Estimates for ideal, clean interfaces

Q: What does surrogate r2SCAN+rVV10 give for hexagonal technetium(0001) on hexagonal V2GaC(0001)?
A: The separation work is 5.66 J/m².

Q: What does surrogate r2SCAN+rVV10 give for cubic copper(111) on orthorhombic IrGe(101)?
A: The separation work is 3.1 J/m².

Q: What does surrogate r2SCAN+rVV10 give for Fm-3m Rh(111) on P63/mmc CuS(0001)?
A: The separation work is 2.41 J/m².

Task: estimate the surrogate r2SCAN+rVV10 result for P42/mnm CrO2(101) on P63mc InN(11-20) (remark: this method failed a lab check: work of separation).
Answer: separation work 1.51 J/m²

Q: What does surrogate r2SCAN+rVV10 give for corundum-structured gallium oxide (11−20) with a vanadium(110) overlayer (remark: this method failed a lab check: a work of adhesion's change between two substrates)?
A: The ideal work of separation (W_sep) is 4.25 J/m².

Q: What does surrogate r2SCAN+rVV10 give for I4/mcm Mo5Ge3(110) on I-4 Ti3Ge(110)?
A: The separation work is 3.9 J/m².

Task: estimate the surrogate r2SCAN+rVV10 result for cubic gallium arsenide (110) on monoclinic titanium trisulfide (001).
Answer: separation work 0.23 J/m²

Task: estimate the surrogate r2SCAN+rVV10 result for orthorhombic gadolinium orthogallate (100) on orthorhombic scandium(III) selenide (001).
Answer: separation work 1.36 J/m²

Q: What does surrogate r2SCAN+rVV10 give for cubic magnesium oxide (100) on cubic cobalt(II,III) oxide (110)?
A: The separation work is 1.22 J/m².

Task: estimate the surrogate r2SCAN+rVV10 result for trigonal nickel ditelluride (0001) on hexagonal silicon nitride (0001) (remark: this method failed a lab check: work of separation).
Answer: separation work 0.96 J/m²

Task: estimate the surrogate r2SCAN+rVV10 result for cubic cobalt triantimonide (110) on tetragonal zinc tin antimonide (110).
Answer: separation work 1.42 J/m²

Task: estimate the surrogate r2SCAN+rVV10 result for hexagonal PtSb(10-10) on rhombohedral antimony telluride (0001) (remark: this method failed a lab check: work of separation).
Answer: separation work 0.32 J/m²

Task: estimate the surrogate r2SCAN+rVV10 result for tetragonal indium(001) on orthorhombic diniobium carbide (100).
Answer: separation work 2.78 J/m²

Q: What does surrogate r2SCAN+rVV10 give for hexagonal Hf5Al3N(10-10) on orthorhombic SRO(010)?
A: The separation work is 4.35 J/m².

Q: What does surrogate r2SCAN+rVV10 give for orthorhombic tantalum monoboride (001) on orthorhombic platinum silicide (100)?
A: The separation work is 3.94 J/m².

Task: estimate the surrogate r2SCAN+rVV10 result for cubic silver oxide (100) on cubic lithium antimonide (100).
Answer: separation work 2.82 J/m²

Task: estimate the surrogate r2SCAN+rVV10 result for P4/nmm ZrS(001) on I4mm Pb2ZrTiO6(110) [perovskite (100)] (remark: this method failed a lab check: work of separation).
Answer: separation work 0.89 J/m²

Task: estimate the surrogate r2SCAN+rVV10 result for orthorhombic tantalum monoboride (010) on hexagonal LaZn5(11-21).
Answer: separation work 3.54 J/m²

Task: estimate the surrogate r2SCAN+rVV10 result for hexagonal niobium nitride (10-10) on orthorhombic iron monoboride (110).
Answer: separation work 2.64 J/m²

Task: estimate the surrogate r2SCAN+rVV10 result for cubic gallium arsenide (110) on orthorhombic lanthanum rhodate (100).
Answer: separation work 1.82 J/m²

Task: estimate the surrogate r2SCAN+rVV10 result for Im-3m Ta(111) on Cmcm ZrTe5(010).
Answer: separation work 2.17 J/m²

Q: What does surrogate r2SCAN+rVV10 give for monoclinic barium bismuthate (010) on cubic carbon(110)?
A: The separation work is 2.22 J/m².

Task: estimate the surrogate r2SCAN+rVV10 result for tetragonal thallium indium ditelluride (110) on trigonal Ag2BaS2(10-11).
Answer: separation work 0.47 J/m²

Q: What does surrogate r2SCAN+rVV10 give for tungsten dioxide (111) with a CuZn(110) overlayer (remark: this method has passed no lab check, and failed one on pairs that react)?
A: The ideal work of separation (W_sep) is 1.49 J/m².